Estimated by a model fitted to DFT

Within ML-HSE06, the Si interstitial next to an extra Ni atom between lattice sites in silicon is found to have a binding energy for all-neutral constituents of 0.79 eV.
One I atom in place of a host O atom next to Li at a site normally held by Mg in rock-salt MgO was studied in surrogate HSE06, where its fixed-charge binding energy (q = +4) equals 2.64 eV.
Within ML-predicted r2SCAN, interstitially diffusing Mn in charge state +4 in SnO2 (P42/mnm) (rutile) is found to have a hopping barrier for long-range diffusion of 1.23 eV.
Within surrogate r2SCAN, As(N) diffusing via V(N) [+3] in β-Si3N4 is found to have a migration energy of 3.85 eV.
Within ML-HSE06, the Sn_Al-Te_O pair in corundum (Al2O3) is found to have a binding energy, neutral complex from neutral partners of 0.62 eV.
Migration of interstitial As in Cu2O (Pn-3m) (cuprite, charge +1) was studied in ML-predicted r2SCAN, where its migration energy equals 0.57 eV.
The Be_Ga-Co_i complex in β-Ga2O3 (C2/m) was studied in ML-predicted HSE06, where its energy lowering upon pairing, Be_Ga(0) + Co_i(+2) → Be_Ga–Co_i(+2) equals 1.05 eV.
K on the Sn sublattice and Ge substituting for Sn on neighbouring sites in litharge-type SnO was studied in ML-estimated HSE06, where its reaction energy gain for Ge_Sn(0) + K_Sn(-1) → Ge_Sn–K_Sn(-1) equals 0.15 eV.
Be on C's site next to P on C's site in 4H-SiC was studied in ML-HSE06, where its binding energy associated with Be_C(-1) + P_C(+1) → Be_C–P_C(0) equals 0.69 eV.
The Sb_Ga-V_N complex in wurtzite GaN (P63mc) was studied in ML-HSE06 (remark: shallow levels aren't counted), where its thermodynamic +2/+1 level above the valence band equals 1.87 eV.
The F_As-Y_Ga complex in zinc-blende GaAs (F-43m) was studied in ML-estimated HSE06, where its complex binding energy for total charge +1 equals 1.04 eV.
A complex of an interstitial Be atom and Al occupying one B site at nearest-neighbour separation in zinc-blende BAs was studied in surrogate HSE06, where its binding energy of the pair in charge state 0 equals 0.06 eV.
One S atom in place of a host Zn atom as a nearest neighbour of a single Hf atom replacing Zn in zinc-blende ZnS was studied in ML-estimated HSE06, where its binding energy (positive if they attract) (Fermi level at the valence band's top) equals -0.42 eV.
Within surrogate HSE06, Al on C's site next to interstitial Cr in cubic diamond (C) (remark: shallow levels aren't counted) is found to have a transition level above valence band (+1/0) of 3.06 eV.
The F_O-Li_i complex in α-quartz SiO2 (P3221) was studied in ML-predicted HSE06, where its binding energy (positive if they attract) (between neutral defects) equals 4.28 eV.
Within ML-r2SCAN, As_Se with a neighbouring V_Se [+1] in ZnSe (F-43m) (zinc-blende) is found to have a migration enthalpy of 1.72 eV.